# ML estimates for materials that may not exist (not calculations)

When a neutral indium vacancy defect (Vac_{In}) in GaInP2 [I-42d] (In-rich) is calculated with ML-r2SCAN+rVV10, the defect formation energy (no ionic relaxation) is 4.89 eV.
We ran ML-r2SCAN on a neutral calcium vacancy defect (Vac_{Ca}) in PdNi24CrZn14Ca21 [Fdd2] (Ca-rich) and found that its defect formation energy (no ionic relaxation) is 2.27 eV.
We ran ML-r2SCAN on a neutral fluorine vacancy defect (Vac_{F}) in Be2YRbF8 [C2/m] (F-rich) and found that its defect formation energy (no ionic relaxation) is 6.9 eV.
When a neutral beryllium vacancy defect (Vac_{Be}) in Y9Be3Ge2Rh6 [I4/mmm] (Be-rich) is calculated with ML-r2SCAN, the defect formation energy (no ionic relaxation) is 1.27 eV.
We ran ML-r2SCAN on a neutral Co vacancy in PaCo6Ge4 [R-3m] (Co-rich) and found that its defect formation energy (no ionic relaxation) is 0.63 eV.
We ran ML-r2SCAN on a neutral magnesium vacancy defect (Vac_{Mg}) in IrSc5Mg2La4 [Cmmm] (Mg-rich) and found that its defect formation energy (no ionic relaxation) is 1.41 eV.
We ran ML-r2SCAN on a neutral La vacancy in La5TeS5 [C2/m] (La-rich) and found that its defect formation energy (no ionic relaxation) is 2.88 eV.
We ran ML-r2SCAN+rVV10 on a neutral selenium vacancy defect (Vac_{Se}) in Bi2Te2Se [R-3m] (Se-rich) and found that its defect formation energy (no ionic relaxation) is 2.54 eV.
We ran ML-r2SCAN on a neutral oxygen vacancy defect (Vac_{O}) in CuCd4Sr2O7 [P6_3/mmc] (O-rich) and found that its defect formation energy (no ionic relaxation) is 3.14 eV.
When a neutral scandium vacancy defect (Vac_{Sc}) in ScSr2O3Cl [P-42_1m] (Sc-rich) is calculated with ML-r2SCAN, the defect formation energy (no ionic relaxation) is 15.3 eV.
When a neutral Ag vacancy in O16H12Ag2Si8 [P-1] (Ag-rich) is calculated with ML-r2SCAN+rVV10, the defect formation energy (no ionic relaxation) is 1.64 eV.
When a neutral tungsten vacancy defect (Vac_{W}) in Co3W [P6_3/mmc] (W-rich) is calculated with ML-r2SCAN, the defect formation energy (no ionic relaxation) is 3.16 eV.